# Predictions of a model fitted to DFT for materials that may not exist

[ML-r²SCAN] Pb3Zr2TiO9 (space group Cm), neutral vacant Zr site (VZr), μ_Zr at the Zr-rich limit: E_form = 12.98 eV
[ML-r2SCAN+rVV10] Y4Bi2S9 (space group P-3c1): modulus of rigidity = 24.7 GPa
[ML-r2SCAN+rVV10] amorphous Zr20.9Bi7.8Nb5.1O66.2 (remark: a learned potential made the glass): Young's modulus = 103 GPa
[ML-r2SCAN+rVV10] amorphous Ta22Hf4.7Zr3O70.3 (remark: a learned potential made the glass): Young's modulus = 102 GPa
[ML-r2SCAN+rVV10] sodium gallium hydride (space group I4_1/amd): K0 = 21.2 GPa
[ML-r2SCAN and r2SCAN+rVV10] HfMg6B3Br4N7 (space group Pmm2): total (electronic + ionic) dielectric constant = 7.8
[ML-r²SCAN] amorphous As oxide (remark: a learned potential made the glass): low-frequency dielectric constant = 8.8
[ML-r²SCAN] KLaMo2S8 (space group Pbcn): average electron effective mass = 2.48 m_e
[ML-r²SCAN] GeNb2O6 (space group Pnma), at 300 kelvin: kL (no isotope scattering) = 3.10 W/m-K
[ML-r2SCAN+rVV10] emplectite BiCuS2(001) grown on cubic AlSb(111)B, lattice match 2 (remark: this method failed a lab check): interfacial work of separation = 0.79 J m⁻²
[ML-r²SCAN] crystalline TaWN2 on amorphous HfO2 with 4.5 O/nm² between them (remark: a learned potential made the glass; this method failed a lab check): effective work function (EWF) = 4.66 eV
[ML-r²SCAN] HfTi5ZnAu6 (space group Immm): predicted band gap = 0.00 eV
[ML-r2SCAN+rVV10 with HSE06 band edges] film of hexagonal Zr(0001) on rhombohedral MoS2(0001) (remark: this method failed a lab check): n-type SBH = 0.65 eV
[ML-r2SCAN+rVV10 with HSE06 band edges] film of hexagonal Mg(0001) on rhombohedral NaNO3(10-14), lattice match 2 (remark: this method failed a lab check): n-type SBH = 0.79 eV
[ML-r²SCAN] GePoO4 (space group I4_1/amd) (remark: without LO-TO splitting): highest phonon wavenumber at q = 0 (without LO–TO splitting) = 809 cm⁻¹
[ML-r2SCAN on a learned potential's paths] Ca2Sn8Te5O5 (space group P-1), migration of the Ca interstitial, ion charge: 2, path: the easiest: E_mig = 0.96 eV
[ML-r²SCAN] Ba7Sn4IrPd2 (space group I4/mmm), (112) surface: E_surf = 0.49 J m⁻²
[ML-r²SCAN] amorphous Ba43.6Mg4La2O50.5 (remark: a learned potential made the glass): low-frequency dielectric constant = 18.2
[ML-r2SCAN+rVV10] ordered Hg0.5Zn0.5Se0.5S0.5 (space group R3m): effective hole mass = 0.55 m_e
[ML-r2SCAN+rVV10] Sc4Se5 (space group I4/m): modulus of rigidity = 48.1 GPa
[an ML model of a learned potential] amorphous Ge17Si17Sb13Se53: density (d) = 4.10 g cm⁻³
[ML-r²SCAN] Ba2AsAlO6 (space group P-1) (remark: without LO-TO splitting): highest phonon wavenumber at q = 0 (without LO–TO splitting) = 777 cm⁻¹
[ML-r2SCAN with HSE06 band edges] VH2 on β-Ga2O3(-201) (remark: this method failed a lab check): n-type SBH = 0.08 eV
[ML-r2SCAN+rVV10 with HSE06 band edges] rhombohedral Bi2GeTe4(0001)/cubic CrN(100) heterojunction: barrier height for holes going from Bi2GeTe4 to CrN = 0.02 eV
[ML-r²SCAN] LaMg3B3H12O3 (space group Cmc21) (remark: without LO-TO splitting): highest phonon wavenumber at q = 0 (without LO–TO splitting) = 2564 cm⁻¹
[ML-r2SCAN+rVV10 with HSE06 band edges] ordered Na1.5Li0.5TiSe3 (space group C2/m), vacant Li site (VLi), Δμ at the growth limit of lowest defect ΔHf (remark: further charges may be stable): ΔHf (EF = E_VBM + Eg/2) = 0.13 eV
[ML-HSE06] titanium tetrafluoride (space group C2/c): high-frequency dielectric constant = 2.22
[ML-HSE06] Sr2InIO6 (space group C2/m): predicted band gap = 2.25 eV
[ML-r2SCAN+rVV10] cubic YZn(100) grown on hexagonal K3As(0001), lattice match 2 (remark: this method failed a lab check): interfacial work of separation = 0.72 J m⁻²
[ML-r²SCAN] Au4SbZn3 (space group Pm): ωp = 5.71 eV
[ML-HSE06] ordered Cd0.75Hg0.25Te (space group I-42m), Te-on-Hg antisite defect (TeHg) (remark: further charges may be stable): charge-state transition level (+/0) referenced to the VBM = 0.34 eV
[ML-r²SCAN] Y3AlSnS7 (space group P63), Sn and Y on each other's sites, charge: 0: defect formation energy E_form of a closely spaced antisite pair = 1.24 eV